Within ML-r2SCAN+rVV10, TiNbZn4Cr2Cd11Te22 in P-4m2 is found to have an E-modulus of 35.9 GPa.
Ti8CoAu3 in P4/mmm was studied in ML-r²SCAN, where its E-modulus equals 166 GPa.